Machine-learning estimates, not calculations

Compound	Space group	Case	Functional	Remark	Result
β-Ga2O3	C2/m	Zr in place of one Ga atom next to a Mn interstitial	surrogate HSE06	shallow levels aren't counted	transition level for +2/+1 relative to the VBM 3.14 eV
α-quartz SiO2	P3221	nearest-neighbour pair of Te substituting for O and a single Ga atom replacing O	ML-estimated HSE06	-	binding energy (attraction positive) for Ga_O(+1) + Te_O(0) → Ga_O–Te_O(+1) 1.82 eV
HfZrO4	Pc	V_Hf vacancy paired with an O atom at an interstitial site, an ordered alloy	ML-HSE06	-	energy lowering upon pairing, v_Hf(-1) + O_i(0) → v_Hf–O_i(-1) 1.93 eV
monoclinic HfO2	-	Cd_Hf-Ta_Hf complex	surrogate HSE06	shallow levels aren't counted	ε(0/-1) referenced to the valence band edge 0.93 eV
In2O3	Ia-3	interstitial Ge carrying total charge +4, bixbyite	surrogate HSE06	-	activation energy for migration 1.5 eV
wurtzite ZnO	P63mc	extra, interstitial C atom beside a Lu atom occupying a Zn site	surrogate HSE06	shallow levels aren't counted	+2/+1 level relative to the VBM 1.14 eV
cubic InP	F-43m	interstitial Li next to interstitial N	surrogate HSE06	shallow levels aren't counted	transition level above valence band (+2/+1) 0.18 eV
periclase (MgO)	-	Hf at a site normally held by Mg and a single B atom replacing Mg on neighbouring sites	surrogate HSE06	shallow levels aren't counted	ε(-1/-2) above the valence band maximum 6.41 eV